1. InAlP₂(001) covered by Rh₂P: ML-r2SCAN interface energy 0.87 J/m²